A fitted model's guesses for possibly hypothetical materials (not simulated directly)

| Crystal | Space group | Theory | Elastic constant (C66) [GPa] |
|---|---|---|---|
| barium gallium tin oxide BaGa2SnO6 | C2/c, no. 15 | ML-r2SCAN+rVV10 | 38 |
| Mg2CrTeO6 | P1, no. 1 | ML-r2SCAN+U | 93 |